Formula & Space group & Theory & Remark & Result \\
\hline
InAs0.5625P0.4375/In0.8125Al0.1875P on InP(001) & - & ML-HSE06 with spin–orbit coupling & this method failed a lab check & hole barrier from the first layer into the second 0.40 eV \\
RbNpS$_{2}$ & R$\bar{3}$m & ML-r²SCAN+rVV10 & - & shear modulus 28.0 GPa \\
H$_{12}$C$_{10}$N$_{5}$ClO$_{3}$ & P$\bar{1}$ & ML-r²SCAN+rVV10 & - & hole mass 8.5 m_e \\
Re/Si(111) metal-semiconductor junction & - & ML-r²SCAN & - & interface energy 0.86 J/m² \\